Machine-learning estimates, not calculations

bulk 2H-WS2, Se-on-S substitution directly beside Cl occupying one S site by surrogate HSE06 -> association energy for Cl_S(+1) + Se_S(0) → Cl_S–Se_S(+1) 0 eV
wurtzite GaN, B_Ga-Hf_Ga pair by ML-estimated HSE06 -> binding energy at E_F = the valence band's top 0.11 eV
3C-SiC, Sn at a site normally held by Si as a nearest neighbour of Br substituting for C by ML-predicted HSE06 -> complex binding energy with E_F at the conduction band's bottom 0.07 eV
polar orthorhombic HfO2, V_O-Co_i complex by ML-estimated HSE06 -> pair binding energy at total charge +3 0.32 eV
alpha-Al2O3, nearest-neighbour pair of the Sc_Al substitutional defect and the Zn-on-Al substitution by surrogate HSE06 -> binding energy evaluated at the valence band's top 0 eV
diamond cubic Si, In_Si-Pd_Si complex by estimated HSE06 -> E_B (neutral) 1.21 eV
ZB GaAs, Ga_As-Re_Ga complex by ML-HSE06 -> binding energy (positive if they attract) (Fermi level at mid-gap) 1.62 eV
diamond-cubic Ge (Fd-3m), N_Ge-P_Ge pair by surrogate HSE06 -> binding energy at E_F = the valence band's top 0.42 eV